Estimated by a model fitted to DFT

We ran ML-HSE06 on a chlorine-for-oxygen substitution adjacent to interstitial lithium in monoclinic zirconium(IV) oxide (remark: shallow levels aren't counted) and found that its (0/1-) defect level below the bottom of the conduction band is 0.09 eV.

When a silver-for-zinc substitution adjacent to a copper-for-zinc substitution in zinc monoxide (ZnO) is calculated with estimated HSE06 (remark: shallow levels aren't counted), the (0/1-) defect level below the bottom of the conduction band is 1.32 eV.

When a silicon-for-gallium substitution adjacent to interstitial beryllium in gallium mononitride (GaN) is calculated with estimated HSE06 (remark: shallow levels aren't counted), the (3+/1+) defect level below the bottom of the conduction band is 0.39 eV.

We ran ML-predicted HSE06 on substitutional palladium adjacent to substitutional selenium in elemental silicon (Si) (remark: shallow levels aren't counted) and found that its (2+/1+) defect level below the bottom of the conduction band is 0.88 eV.

When an aluminum-for-cerium substitution adjacent to a scandium-for-cerium substitution in ceria (ceric oxide) (space group Fm-3m, #225) is calculated with ML-estimated HSE06 (remark: shallow levels aren't counted), the (0/2-) defect level below the bottom of the conduction band is 2.3 eV.

When substitutional silver adjacent to substitutional tellurium in germanium (Ge) is calculated with ML-predicted HSE06 (remark: shallow levels aren't counted), the (0/1-) defect level below the bottom of the conduction band is 0.01 eV.

We ran estimated HSE06 on an aluminum-for-indium substitution adjacent to a molybdenum-for-indium substitution in c-diindium trioxide (remark: shallow levels aren't counted) and found that its (2+/1+) defect level below the bottom of the conduction band is 0.17 eV.

We ran ML-HSE06 on As on O's site next to interstitial Fe in monoclinic HfO2 (space group P21/c) (remark: shallow levels aren't counted) and found that its (8+/7+) defect level below the bottom of the conduction band is 4.71 eV.

We ran ML-predicted HSE06 on Al on Zn's site next to interstitial Co in zinc-blende ZnS (space group F-43m) (remark: shallow levels aren't counted) and found that its (2+/1+) defect level below the bottom of the conduction band is 0.8 eV.

When C on O's site next to Nb on Si's site in HfSiO4 (space group I41/amd) is calculated with ML-predicted HSE06 (remark: shallow levels aren't counted), the (2-/3-) defect level below the bottom of the conduction band is 0.49 eV.

When a silver-for-gallium substitution adjacent to interstitial manganese in β-gallium sesquioxide (space group C2/m, #12) is calculated with ML-HSE06 (remark: shallow levels aren't counted), the (2+/1+) defect level below the bottom of the conduction band is 3.35 eV.

When an aluminum-for-indium substitution adjacent to interstitial chromium in monoclinic indium gallium zinc oxide (InGaZnO4) (space group P2/m, #10) (compositionally ordered alloy) is calculated with ML-estimated HSE06 (remark: shallow levels aren't counted), the (3+/2+) defect level below the bottom of the conduction band is 1.64 eV.

When a lutetium-for-aluminum substitution adjacent to a manganese-for-aluminum substitution in corundum (aluminum(III) oxide) is calculated with ML-estimated HSE06 (remark: shallow levels aren't counted), the (1+/0) defect level below the bottom of the conduction band is 5.91 eV.

We ran surrogate HSE06 on a germanium-for-hafnium substitution adjacent to an yttrium-for-hafnium substitution in monoclinic hafnium zirconate (HfZrO4) (space group Pc, #7) (compositionally ordered alloy) (remark: shallow levels aren't counted) and found that its (0/1-) defect level below the bottom of the conduction band is 4.73 eV.

We ran ML-predicted HSE06 on F on O's site next to interstitial Mn in rutile TiO2 (space group P42/mnm) (remark: shallow levels aren't counted) and found that its (3+/2+) defect level below the bottom of the conduction band is 1.12 eV.

When a nitrogen-for-arsenic substitution adjacent to a phosphorus-for-gallium substitution in CuAu-I ordered InGaAs2 (compositionally ordered alloy) is calculated with ML-estimated HSE06 (remark: shallow levels aren't counted), the (1+/0) defect level below the bottom of the conduction band is 0.45 eV.

When a silicon-for-germanium substitution adjacent to an yttrium-for-germanium substitution in α-quartz germanium(IV) oxide is calculated with ML-estimated HSE06 (remark: shallow levels aren't counted), the (2+/1+) defect level below the bottom of the conduction band is 4.93 eV.

We ran surrogate HSE06 on a hafnium-for-boron substitution adjacent to a titanium-for-boron substitution in hexagonal boron nitride (remark: shallow levels aren't counted) and found that its (2+/1+) defect level below the bottom of the conduction band is 3.7 eV.

When Cu on Ga's site next to Mg on Ga's site in zinc-blende GaAs (space group F-43m) is calculated with estimated HSE06 (remark: shallow levels aren't counted), the (1-/2-) defect level below the bottom of the conduction band is 0.92 eV.

When a titanium-for-aluminum substitution adjacent to a tungsten-for-aluminum substitution in aluminium nitride (AlN) is calculated with ML-predicted HSE06 (remark: shallow levels aren't counted), the (1+/0) defect level below the bottom of the conduction band is 1.89 eV.

When an aluminum-for-silicon substitution adjacent to an indium-for-silicon substitution in β-trisilicon tetranitride is calculated with surrogate HSE06 (remark: shallow levels aren't counted), the (0/1-) defect level below the bottom of the conduction band is 5.17 eV.

When a chlorine-for-selenium substitution adjacent to a magnesium-for-tungsten substitution in 2H-tungsten(IV) selenide is calculated with ML-estimated HSE06 (remark: shallow levels aren't counted), the (1+/0) defect level below the bottom of the conduction band is 1.38 eV.

When N on O's site next to Nb on Sc's site in cubic Sc2O3 (space group Ia-3) is calculated with ML-predicted HSE06 (remark: shallow levels aren't counted), the (3+/1+) defect level below the bottom of the conduction band is 4.53 eV.

When Cd on Si's site next to interstitial O in alpha-quartz SiO2 (space group P3221) is calculated with ML-estimated HSE06 (remark: shallow levels aren't counted), the (2+/1+) defect level below the bottom of the conduction band is 7.6 eV.